Values estimated by a neural network for real and hypothetical materials (not simulated directly).

Zn6MnV2O9 (space group #12) by ML-r2SCAN+U → bulk modulus 165 GPa